{"formula": "Sr2PdTiO6", "sg": "I4/m", "case": "(100) surface", "xc": "ML-r²SCAN", "E_vac − E_VBM [eV]": 6.13}
{"formula": "NaMgCrF₆(2-1-14) surface", "sg": "P-31c", "xc": "ML-r²SCAN", "E_vac − E_VBM [eV]": 6.42}
{"formula": "Ba2CuInS4", "sg": "Pna21", "case": "(110) surface", "xc": "ML-r²SCAN", "E_vac − E_VBM [eV]": 3.96}
{"formula": "Cu₂(NH₂)F₃(021) surface", "sg": "Pmn2₁", "xc": "ML-r²SCAN", "E_vac − E_VBM [eV]": 5.85}
{"formula": "Ca2LaSbO6", "sg": "R-3", "case": "(0001) surface", "xc": "ML-r²SCAN", "E_vac − E_VBM [eV]": 4.03}
{"formula": "K₃Na₃Be₆InF₂₁(011) surface", "sg": "P-1", "xc": "ML-r²SCAN", "E_vac − E_VBM [eV]": 8.42}
{"formula": "SrTe₂O₄(010) surface", "sg": "Pbcm", "xc": "ML-r²SCAN", "E_vac − E_VBM [eV]": 5.65}
{"formula": "Bi₂CuScS₅(110) surface", "sg": "Cmc2₁", "xc": "ML-r²SCAN", "E_vac − E_VBM [eV]": 5.14}
{"formula": "Pb₅Zr₂Ti₃O₁₅(010) surface", "sg": "Pmm2", "xc": "ML-r²SCAN", "E_vac − E_VBM [eV]": 5.68}
{"formula": "Ba₄SnN₄(001) surface", "sg": "P2₁/c", "xc": "ML-r²SCAN", "E_vac − E_VBM [eV]": 1.69}
{"formula": "Nd₃NS₃(031) surface", "sg": "Pnma", "xc": "ML-r²SCAN+D4", "remark": "4f levels left out", "E_vac − E_VBM [eV]": 4.94}
{"formula": "BaBi2S4", "sg": "Cmcm", "case": "(130) surface", "xc": "ML-r²SCAN+rVV10", "E_vac − E_VBM [eV]": 4.74}
{"formula": "SrY₂O₅(0001) surface", "sg": "R-3m", "xc": "ML-r²SCAN+rVV10", "E_vac − E_VBM [eV]": 4.75}
{"formula": "betaII-Li₃VO₄(100) surface", "xc": "ML-r²SCAN+rVV10", "E_vac − E_VBM [eV]": 6.48}
{"formula": "BaSrNBr(01-18) surface", "sg": "R-3m", "xc": "ML-r²SCAN+rVV10", "E_vac − E_VBM [eV]": 2.89}
{"formula": "MgSc₁₆Sn₇Se₃₂(100) surface", "sg": "P-43m", "xc": "ML-r²SCAN", "E_vac − E_VBM [eV]": 4.90}